Estimates for ideal, clean interfaces

In (101)/Na2HgO2 (001) by estimated r2SCAN+rVV10 (remark: this method failed a lab check: work of separation) → work of separation 0.45 J m-2